crystal & functional & remark & hole injection barrier [eV] \\
\hline
BePd on ZnS(110) & ML-r²SCAN with HSE06 band edges & this method failed a lab check & 1.98 \\